a (010)-oriented orthorhombic AgBi5Nb4O18 surface (space group Pmc21) was studied in ML-r²SCAN, where its surface energy equals 0.84 J/m².